Properties predicted by machine learning (not first-principles results)

At the ML-r2SCAN+rVV10 with HSE06 band edges level, Cr(110) on Si3N4(10−10) (α-silicon nitride structure) shows an electron injection barrier of 3.6 eV.